formula & space group & method & formation enthalpy [eV atom⁻¹] \\
\hline
FeNb3Se8 & P-3m1 & ML-r2SCAN+rVV10 & -0.8 \\
Na2Sc(SO4)2·2H2O & P2_1/c & ML-DFT (r2SCAN) & -1.8 \\
MgNiMoO4 & Imma & ML-r2SCAN+U & -2.0 \\
HfPd2Zn3 & P4/mmm & ML-DFT (r2SCAN) & -0.5 \\